Values estimated by a neural network for materials that may not exist (not first-principles results):

* Sr2Ag4InAl3 (P-4m2): ML-DFT (r2SCAN) lowest plasmon frequency 10.1 eV
* Ag8 Au2 Rh1 (P-6m2, hexagonal): ML-DFT (r2SCAN) lowest plasmon frequency 11.6 eV
* Au1 Hf2 Si1 (P4/mmm, tetragonal): ML-DFT (r2SCAN) lowest plasmon frequency 16.0 eV
* Ba4Ag3Si (P31m): ML-DFT (r2SCAN) lowest plasmon frequency 8.1 eV
* Ca2Au6Si3 (P-62m): ML-DFT (r2SCAN) lowest plasmon frequency 12.1 eV
* Au4 Ca1 Y1 Zn2 (P4/mmm, tetragonal): ML-DFT (r2SCAN) lowest plasmon frequency 11.5 eV
* Hf1 Ir4 Sn1 Zn2 (Fmm2, orthorhombic): ML-DFT (r2SCAN) lowest plasmon frequency 17.4 eV
* As1 Mg1 Ru1 (P-62m, hexagonal): ML-DFT (r2SCAN) lowest plasmon frequency 20.1 eV
* Ag3 Ir3 La7 Y3 Zn3 (Pm, monoclinic): ML-DFT (r2SCAN) lowest plasmon frequency 11.8 eV
* Ag1 Ga4 Y1 (P4/mmm, tetragonal): ML-DFT (r2SCAN) lowest plasmon frequency 13.7 eV
* ZrSc3CoB9Ru5 (R3m): ML-DFT (r2SCAN) lowest plasmon frequency 20.8 eV
* Cu1 Pd5 Se8 (F-43m, cubic): ML-DFT (r2SCAN) lowest plasmon frequency 18.7 eV